1. LiB13C2 (Imma, no. 74), In_{C}: ML-HSE06 (remark: further charges may be stable) acceptor ionization energy (0/-) 2.06 eV
2. Sc-Ta-Pt compound ScTa2Pt9 (P4/mmm, no. 123): ML-GGA-PBEsol ρ(300 K) 36.3 uOhm cm
3. monoclinic Ni3Sn4(001) on a cubic MgSe(100) substrate: ML-r²SCAN+rVV10 with HSE06 band edges (remark: this method failed a lab check) electron injection barrier 0.82 eV
4. P4/nmm NdSF(001) on I41/a BaWO4(001): ML-r²SCAN+rVV10 (remark: this method failed a lab check) work of separation 0.97 J m⁻²
5. ZnNi4In6 (I-42m): ML-r²SCAN plasma energy 3.53 eV
6. La-Pd-Al compound La2Pd7Al (P4/mmm, no. 123): ML-r²SCAN incompressibility 121 GPa
7. terbium bismuth selenide TbBiSe3 (R3m, no. 160), Se_{Bi}: ML-HSE06 (remark: further charges may be stable; 4f levels left out) transition level ε(+/0) measured from the VBM 0.51 eV
8. Hf-Rh-In compound Hf2Rh3In2 (R3m, no. 160), V_{In}[0], In-rich chemical potentials: ML-r²SCAN defect formation enthalpy ΔHf 2.28 eV
9. NaRhS2 (Fd-3m), (100) surface: ML-r²SCAN valence band maximum below the vacuum level 4.57 eV
10. zinc indium scandium oxide ZnInScO4 (Imma, no. 74): ML-HSE06 E_f -2.33 eV atom⁻¹
11. KAc2Sc2Ru2As2O5(101) surface (I4/mmm, no. 139): ML-r²SCAN work function Φ 2.82 eV
12. PbY2Mg3Ir2Pt (Amm2, no. 38): ML-r²SCAN shear modulus 37.5 GPa
13. amorphous Si46Mg36Co18 oxide: ML-r²SCAN+rVV10 (remark: a learned potential made the glass) Young modulus 90 GPa
14. C16H19HfO3S (P1, no. 1): ML-r²SCAN+rVV10 hole effective mass 11.6 mₑ
15. lithium chromium molybdenum oxide LiCrMo2O8 (C2/c, no. 15), 300 K: ML-r²SCAN+U κL (isotopically pure) 2.77 W/m·K
16. PbSnZrO6 (P42nm): ML-HSE06 electronic dielectric constant 4.50